Estimated by a model fitted to DFT

With ML-predicted HSE06, we obtain for Mg occupying one Zn site in the first coordination shell of the Zr-on-Zn substitution in zinc-blende ZnS an energy released by the reaction Mg_Zn(0) + Zr_Zn(0) → Mg_Zn–Zr_Zn(0) of 0.11 eV.
With ML-estimated HSE06, we obtain for the nearest-neighbour configuration of an interstitial Co atom and substitutional W on the Hf site in monoclinic HfO2 a charge-neutral pair binding energy of 0.44 eV.
With surrogate HSE06, we obtain for a nearest-neighbor pair of substitutional Li on the C sublattice and a B_C substitution in 3C-SiC a binding energy of the neutral pair of 1.45 eV.
With ML-HSE06, we obtain for C at a site normally held by Ge paired with Pt occupying one Ge site at nearest-neighbour distance in germanium a reaction energy gain for C_Ge(0) + Pt_Ge(-1) → C_Ge–Pt_Ge(-1) of 0.38 eV.